Surrogate-model predictions

formula, functional, remark, work of separation [J/m²]
VN(100)/Na3P(0001) junction, surrogate r2SCAN+rVV10, this method failed a lab check: work of separation, 0.58